Crystal	Space group	Case	Method	Result
rhombohedral thallium neodymium selenide (TlNdSe2)	R-3m	-	ML-r2SCAN+rVV10	m_e* 0.81 m_0
hexagonal Mg4Pd2In intermetallic	P63/mmc	neutral In vacancy defect (Vac_In), indium-rich environment	ML-r2SCAN meta-GGA	energy of formation 1.38 eV